Estimates for ideal, clean interfaces

| crystal | theory | remark | interfacial work of separation [J/m²] |
|---|---|---|---|
| Mo2N(001)/cubic SrZrO3(100) interface | surrogate r²SCAN+rVV10 | this method failed a lab check: work of separation | 2.59 |